Machine-learning estimates for possibly hypothetical materials (not calculations).

With ML-DFT-r2SCAN, we obtain for orthorhombic Ge4SiTh2Ti2 in Immm a shear modulus of 72 GPa.
Calculations on monoclinic GaO9V3 in C2/c with ML-DFT-HSE06 yield an estimated band gap of 3.94 eV.